Machine-learning estimates, not calculations

Within estimated r2SCAN+rVV10, Ga(010) deposited on MnP-structured NiSi(011) (remark: this method has passed no lab check, and failed one on pairs that react) is found to have a separation work of 2.23 J/m².
Within estimated r2SCAN+rVV10, cubic CuI(100) covered by TiC(100) (remark: this method failed a lab check: work of separation) is found to have an ideal work of separation (W_sep) of 0.84 J/m².